We used a machine-learned model to estimate what the named method would give for every value below; these are not calculations or measurements. Some random noise has been added.

Next is one Cd atom in place of a host Ge atom and a single Cl interstitial on neighbouring sites in GeO2 (P42/mnm) (remark: all defects neutral), where ML-predicted HSE06 puts the binding energy at 2.40 eV.
At the ML-predicted r2SCAN+rVV10 level, the relaxed work of separation (cost per unit area of detaching the film, with the impurity on the more favourable face) for Ru(0001) on Zr-ended orthorhombic perovskite-type CaZrO3(010) with a sheet density of 8.3e14 F atoms per cm² where the two meet (remark: this method failed a lab check: a work of adhesion's change between two substrates) is 1.78 J/m².
The table lists the ML-predicted HSE06 pair stabilization energy (energy saved by combining two neutral defects into a neutral complex) for the C-on-Si substitution as a nearest neighbour of the Pd_Si substitutional defect in SiGe as 0.26 eV.
What does ML-predicted r2SCAN give for the interface segregation energy of an extra C atom between lattice sites where Pd meets Si(001) (remark: an idealized interface)? -2.5 eV.
With the ML-predicted HSE06 functional, the binding energy for Ga on the Sn sublattice and a single Sb atom replacing O in adjacent positions in the SnO2 (P42/mnm) lattice (remark: all defects neutral) works out to about 2.49 eV.
As for a film of Pd(111) on BaO-ended cubic perovskite-type BaSnO3(001) with S at 2.9 atoms per nm² at the interface (remark: this method failed a lab check: a work of adhesion's change between two substrates), the work of separation after relaxation with ML-predicted r2SCAN+rVV10 comes out at 0.8 J/m².
Using ML-predicted r2SCAN, we find that the dopant segregation energy (best interface site relative to the semiconductor interior, negative if the interface is preferred) for an interface between TiGa3 and Si(001) containing an extra Al atom between lattice sites (remark: an idealized interface) is about -2.05 eV.
We consider substitutional F in the first coordination shell of one S atom in place of a host Ge atom in Ge (Fd-3m) (remark: all defects neutral), for which the ML-predicted HSE06 defect-pair binding energy is 2.13 eV.
Question: For the Au_i defect located at the Si(001)/Cd boundary (remark: an idealized interface), what is the segregation energy (dopant energy at the best interface site minus that inside the semiconductor) in ML-predicted r2SCAN? Answer: -2.89 eV.
In ML-predicted HSE06, the binding energy (energy released when two neutral defects form a neutral pair) associated with a complex of substitutional Y on the Ge site and a vacancy on the Ge sublattice at nearest-neighbour separation in SiGe is 3.4 eV.
